According to ML-r2SCAN+rVV10, cubic lanthanum monoselenide (100) deposited on cubic beryllium sulfide (110) has a shortest distance across of 2.8 Å.

At the ML-r2SCAN+rVV10 level, trigonal magnesium iodide (0001) deposited on NaCl-type lithium iodide (100) shows a shortest distance across of 3.8 Å.

According to ML-r2SCAN+rVV10, cubic cesium lead chloride (100) deposited on monoclinic lanthanum oxyorthosilicate (010) has a shortest distance across of 2.4 Å.

At the ML-r2SCAN+rVV10 level, monoclinic zirconium triselenide (001) deposited on trirutile magnesium antimonate (001) shows a shortest distance across of 2.8 Å.

At the ML-r2SCAN+rVV10 level, orthorhombic hafnium monosilicide (110) deposited on tetragonal silver aluminum selenide (101) shows a shortest distance across of 2.4 Å.

At the ML-r2SCAN+rVV10 level, CsCl-type HoRh (110) deposited on t-ZrO2 (001), coincidence cell 2 shows a shortest distance across of 2.2 Å.

According to ML-r2SCAN+rVV10, trigonal hafnium diselenide (0001) deposited on hexagonal NbAu2 (11-20), coincidence cell 2 has a shortest distance across of 2.5 Å.

At the ML-r2SCAN+rVV10 level, trigonal lanthanum oxyselenide (01-11) deposited on cubic silicon (100), coincidence cell 2 shows a shortest distance across of 1.7 Å.

At the ML-r2SCAN+rVV10 level, orthorhombic rhodium(III) oxide (100) deposited on orthorhombic GeAsSe (001) shows a shortest distance across of 2.4 Å.

At the ML-r2SCAN+rVV10 level, hexagonal zirconium diboride (10-11) deposited on cubic boron arsenide (110) shows a shortest distance across of 1.8 Å.

At the ML-r2SCAN+rVV10 level, orthorhombic silicon diselenide (010) deposited on tetragonal Ba4As2O (001) shows a shortest distance across of 3.4 Å.

At the ML-r2SCAN+rVV10 level, P4mm BaTiO3(100) on Pa-3 ZnSe2(100) shows a shortest distance across of 2.7 Å.